* monoclinic La2WO10Pt2 (space group #15): ML-DFT (r2SCAN) effective mass (holes) 2.4 mₑ
* BaCdNi2Fe2O7 (space group P1): ML-r2SCAN+U effective mass (holes) 4 mₑ
* tetragonal Fr5GaTeAuO3 (space group #79): ML-r2SCAN+U effective mass (holes) 2.6 mₑ
* tetragonal AlSc3Se4Br12N4 (space group #81): ML-r2SCAN+rVV10 effective mass (holes) 7 mₑ
* Ge18H38Cl4O8 (space group P-1): ML-r2SCAN+rVV10 effective mass (holes) 4 mₑ
* monoclinic thallium tetrafluoroaluminate (space group #12): ML-r2SCAN+rVV10 effective mass (holes) 2.0 mₑ
* monoclinic SnRbCsS3 (space group #12): ML-r2SCAN+rVV10 effective mass (holes) 3 mₑ
* monoclinic Hg4H20S18O5 (space group #4): ML-r2SCAN+rVV10 effective mass (holes) 8 mₑ
* trigonal YPbTlCl6 (space group #163): ML-r2SCAN+rVV10 effective mass (holes) 1.3 mₑ
* cubic InFeNbMg (space group #216): ML-DFT (r2SCAN) effective mass (holes) 1.1 mₑ
* orthorhombic Ti4CaN6 (space group #63): ML-DFT (r2SCAN) effective mass (holes) 1.0 mₑ
* monoclinic NpNi2Cs3O6 (space group #12): ML-DFT (r2SCAN) effective mass (holes) 12 mₑ
* SnGeTeSe (space group Pnma): ML-r2SCAN+rVV10 effective mass (holes) 0.4 mₑ
* orthorhombic AlGaSrS4 (space group #70): ML-r2SCAN, averaged at 300 K, over all directions avg. mh* 1.2 mₑ
* rhombohedral Ag3BiF6 (space group #167): ML-DFT (r2SCAN) effective mass (holes) 5 mₑ
* monoclinic Ni2H6BaN4Se5 (space group #14): ML-r2SCAN+rVV10 effective mass (holes) 2.5 mₑ
* orthorhombic InBeMg3SbTe7 (space group #36): ML-DFT (r2SCAN) effective mass (holes) 0.8 mₑ
* triclinic Fe8Tl21K6Cl43 (space group #2): ML-r2SCAN+U+rVV10 effective mass (holes) 24 mₑ
* monoclinic TiMnNd2O6 (space group #14): ML-r2SCAN+U effective mass (holes) 6 mₑ
* tetragonal AlGaLi2Se4 (space group #82): ML-r2SCAN+rVV10 effective mass (holes) 0.9 mₑ
* monoclinic Al11RbO17 (space group #9): ML-DFT (r2SCAN) effective mass (holes) 9 mₑ
* Cs4PuO5 (space group P21): ML-r2SCAN+rVV10 effective mass (holes) 21 mₑ
* orthorhombic AgLaMgSe3 (space group #63): ML-r2SCAN+rVV10 effective mass (holes) 1.0 mₑ
* tetragonal CdMgTeSe (space group #139): ML-DFT (r2SCAN) effective mass (holes) 0.6 mₑ
* rhombohedral Er2SrK7B15O30 (space group #155): ML-DFT (r2SCAN) effective mass (holes) 4 mₑ
* orthorhombic NaI·H2O (space group #51): ML-DFT (r2SCAN) effective mass (holes) 1.5 mₑ
* orthorhombic InLiSb4 (space group #62): ML-HSE06 with spin-orbit coupling where it matters, averaged at 300 K, over all directions avg. mh* at the HSE06 level 0.32 mₑ
* orthorhombic LiK3P2O7 (space group #20): ML-DFT (r2SCAN) effective mass (holes) 13 mₑ
* orthorhombic ordered Ba0.75Ca0.25H2 (space group #55): ML-DFT (r2SCAN) effective mass (holes) 1.3 mₑ
* Cs10RbNaCl12 (space group I-4m2): ML-r2SCAN+rVV10 effective mass (holes) 5 mₑ
* triclinic TlCu2Po2Ru3Br20 (space group #2): ML-r2SCAN+rVV10 effective mass (holes) 8 mₑ
* monoclinic PdSnTl2K2ICl7 (space group #5): ML-r2SCAN+rVV10 effective mass (holes) 1.4 mₑ